# Output of a DFT surrogate for known or invented materials (not calculations)

Crystal & Symmetry & Method & Bulk modulus [GPa] \\
\hline
C₈H₅NO₅ & No. 14 & ML-r2SCAN & 14.1 \\